Crystal  Symmetry  Functional  Predicted band gap [eV]
MgSiO3  C2/m  ML-DD-RSH-CAM  9.06
RhBiBa3O6  R-3c  ML-HSE06  3.02
PaCd24As15O64  Cm  ML-HSE06  3.15
HgCaRbBr5  C2/c  ML-HSE06  3.53
ZrGaBr7  Pc  ML-HSE06  4.03
Ba2CoSi2O7  P-421m  ML-HSE06  4.58
BiCaBS4  C2/m  ML-HSE06  2.54
Bi2In31Sb15As16  C2  ML-HSEsol  0.19
SnZnCu2S4  P21/m  ML-HSE06  0.92
Mo3Zn4Si  R32  ML-HSE06  0.00
Ca6As2PS  P21/c  ML-HSE06  0.04
TiAlSr2O6  Fm-3m  ML-HSE06  0.00